According to ML-r2SCAN, orthorhombic Ba2ThH8 (barium thorium hydride) (space group Immm) (300 K) has a lattice thermal conductivity without isotope scattering of 6.6 W/m-K. According to ML-r2SCAN, tetragonal Ba2LaPd4Mg3 intermetallic (space group P-4m2) has an E_f of -0.56 eV/atom. At the ML-r2SCAN+rVV10 with HSE06 band edges level, monolayer GeS on Co(10-10) (remark: this method failed a lab check) shows a ΦBn of 0.84 eV. According to ML-RPBE, the (001) surface of Rh4SiBiAs2 (space group Pm) has a RPBE-calculated hydrogen adsorption energy ΔE_H* of -0.10 eV.